crystal, space group, system, theory, remark, result
Li2S6Sn2Zn, Fdd2, -, ML-r2SCAN and r2SCAN+rVV10, -, optical dielectric constant 4.95
CrF13H2K2Mn2, Pna21, -, ML-r2SCAN+U+rVV10, -, hole effective mass 15.9 m₀
Ta(110)/rock salt-structured TaN(001) interface, -, -, ML-r2SCAN+rVV10, this method failed a lab check, work of separation 3.67 J/m2
amorphous Y87Si8Fe5 oxide, -, -, ML-r2SCAN+rVV10, a learned potential made the glass, elastic modulus 110 GPa
AlFe2InSe4, I-4, -, ML-r2SCAN, -, average linear thermal expansion coefficient at room temperature 6.8 10⁻⁶/K
Sc4Ge2O9, P-3c1, -, ML-r2SCAN+U, without LO-TO splitting, ω_max(Γ) 708 1/cm
InPd2Zn, P4/mmm, (102) surface plane, ML-r2SCAN, -, E_vac − E_F 4.63 eV
BL TaOF3, -, -, ML-r2SCAN+rVV10, this method failed a lab check, work of separation 0.387 J/m2
Sb(0001)/BAs(110) interface, -, -, ML-r2SCAN+rVV10 with HSE06 band edges, this method failed a lab check, barrier height Φ_Bn 1.29 eV
"non-crystalline Al2O3-ZrO2-Ga2O3-HfO2 (30.4 mol% Al2O3, 14.5 mol% Ga2O3 and 8.7 mol% HfO2, balance ZrO2)", -, -, ML-r2SCAN, a learned potential made the glass, static relative permittivity ε_r 14.4
GdSbO4, I41/a, "(101) surface, from the bulk band edges", ML-HSE06, -, IP 7.04 eV
LaNNi2P, Cmcm, -, "ML-r2SCAN, quasi-harmonic to first order", -, r²SCAN orientation-averaged coefficient of linear thermal expansion at room temperature 10.7 10⁻⁶/K
1L-MoSe2 contacted by Cu(111), -, -, ML-r2SCAN+rVV10, -, unrelaxed work of separation W_sep 0.91 J/m2
AlSe3Te4Y8, R-3m, -, ML-r2SCAN+rVV10, -, modulus of rigidity 40.2 GPa
AsO6RbSe, P312, -, ML-GW (G₀W₀@r2SCAN), -, estimated electronic band gap 5.98 eV
BaLu2F8, C2/m, "(310) surface, from the bulk band edges", ML-HSE06, -, IP 10.02 eV